Rough figures, taken from calculations and perturbed at random

Compound, Symmetry, System, Method, Remark, Result
h-BN, P63/mmc, N vacancy in the first coordination shell of the Si-on-B substitution, approximate HSE06, -, binding energy with the Fermi level at the conduction band's bottom 2.91 eV
bulk 2H-MoS2, -, nearest-neighbor pair of a vacant molybdenum site and substitutional carbon on the sulfur sublattice, approximate HSE06, C_S–v_Mo can rearrange into a lower defect, binding energy of the pair in charge state -1 1.65 eV